| Compound | Symmetry | Case | Method | Remark | Result |
|---|---|---|---|---|---|
| V3Fe3GeO14 | #2 | - | ML-r²SCAN | - | conduction-band effective mass 14.9 m_e |
| Pd2GaTl | #225 | - | ML-r2SCAN, quasi-harmonic to first order | - | direction-averaged linear expansion coefficient αL(300 K) computed with the r2SCAN functional 22.6 ppm/°C |
| Li4TiO4 | #63 | carbon on the oxygen site | ML-r2SCAN with HSE06 band edges | further charges may be stable | (0/-1) thermodynamic transition level above the valence band edge 3.83 eV |
| Cd(H2PO3)2·H2O | P-1 | (010) surface, from the bulk band edges | ML-HSE06 | - | ionization potential 8.66 eV |
| Gd5Tm3O12 | #24 | - | ML-HSE06 | - | electronic contribution to the dielectric constant 3.66 |
| ScCu6Al6 | #71 | scandium–copper anti-site defect pair, charge: 0 | ML-r²SCAN | - | swap energy ΔE_swap for two nearby atoms 2.48 eV |
| glassy aluminum silicon oxynitride (Si/(Al+Si) = 0.46, N/(N+O) = 0.11) | - | - | ML-HSE06 | a learned potential made the glass | estimated band gap including tail states 4.78 eV |
| Cs2AlTe3O12 | R-3m | - | ML-HSE06 | - | estimated Eg 0.00 eV |
| TeO2(101) covered by SiC(111)A (F-43m) | - | - | ML-r2SCAN+rVV10 with HSE06 band edges | - | band offset VBM(SiC) − VBM(TeO2) 0.99 eV |
| glassy In0.54Ge0.46O1.73 | - | - | ML-r2SCAN+rVV10 | a learned potential made the glass | elastic modulus 92 GPa |
| Ba2MgWO6 | #225 | potassium on the barium site | ML-HSE06 | further charges may be stable | (+1/0) thermodynamic transition level above the valence band edge 0.35 eV |
| LaAlO3 | Pnma | O vacancy | ML-r2SCAN with HSE06 band edges | further charges may be stable | (0/-1) thermodynamic transition level above the valence band edge 5.54 eV |
| As4S10 | P-1 | (10-1) surface | ML-r2SCAN+D4 | - | surface energy per unit area 0.12 J/m^2 |
| Bi2TeO2 | R3m | Pb on Bi's site, in the growth that favours it most | ML-r2SCAN+rVV10 with HSE06 band edges | further charges may be stable | defect formation energy with EF halfway between the VBM and CBM 0.18 eV |
| NbMn2Al5 | #139 | - | ML-r²SCAN | - | ωp 3.16 eV |
| PtSb(10-10) contact to BaSe3(001), coincidence cell 2 | - | - | ML-r2SCAN+rVV10 with HSE06 band edges | this method failed a lab check | electron injection barrier 0.53 eV |